Estimates, from a fitted model

Columns: ML-estimated thermal conductivity [W/(m K)]; ML-estimated formation enthalpy [eV/atom]; ML-estimated hardness [GPa]
Zr$_2$AlV is 14.9, -0.28, 6.6
Nb$_{0.97}$Co$_{0.03}$P$_{0.98}$ is 15.3, -1.02, 8.0
RbInTe$_2$ is 0.94, -0.81, 0.90
Ca0.29Cd0.71F2 is 2.29, -2.96, 1.79
AuO$_5$SmTi is 2.17, -2.55, 7.5
Cu$_3$BiTe$_4$ is 9.1, -0.15, 1.54
MnCr$_4$Se$_8$ is 2.87, -0.73, 3.72
AgIn$_3$Sb$_2$Te$_2$ is 1.59, -0.23, 1.70
NiP$_6$Ru is 11.0, -0.44, 11.0
orthorhombic KAg$_3$S$_2$ (Pbcn) is 0.479, -0.50, 0.53
F$_4$LiLu$_{0.44}$Y$_{0.56}$ is 4.21, -4.05, 2.61
Cs$_3$Bi$_2$Br$_6$F$_3$ is 0.243, -1.78, 0.61
TiNiBi is 7.9, -0.32, 4.40
CaSe3 is 1.30, -1.09, 1.83
Co$_{0.94}$Rh$_{0.06}$B is 9.4, -0.33, 14.4
Sr3Ga4In2Ag3N9 is 2.95, -0.43, 7.3
Gd$_{2.91}$Pb$_{0.09}$Fe$_5$O$_{12}$ is 4.15, -2.52, 10.5
ordered Na$_3$Sn$_{0.5}$Ge$_{0.5}$ is 0.85, -0.23, 1.49
V$_{0.15}$Cr$_{3.85}$Sb$_2$O$_9$ is 3.53, -2.04, 8.6
DyRu4P12 (Im-3) is 6.6, -0.67, 11.4
Ba$_3$Bi$_2$O$_6$ is 1.21, -2.23, 3.10
Ce$_3$NbBi$_5$ is 2.80, -0.79, 2.31
Zr$_{1.1}$Sn$_{0.02}$I$_{0.98}$P$_{0.9}$ is 5.9, -1.32, 3.53
GeNCl is 9.2, -0.55, 4.41